A fitted model's guesses (not simulated directly)

| Formula | Symmetry | Functional | Remark | Result |
|---|---|---|---|---|
| In0.1875Ga0.8125As0.875P0.125/In0.125Ga0.875As on GaAs0.25P0.75(001) | - | ML-HSE06 + SOC | this method failed a lab check | hole barrier from the first layer into the second -0.05 eV |
| C14H8FeF4N4O4 | P-1, triclinic | ML-HSE06 | - | electronic permittivity 2.81 |
| Li2Ti2Se5 | C2/c, monoclinic | ML-r²SCAN+rVV10 | - | hole mass 0.48 m_e |
| Sr2Ag2TeS2 | C2/m, monoclinic | ML-r²SCAN+rVV10 | - | bulk modulus 47.9 GPa |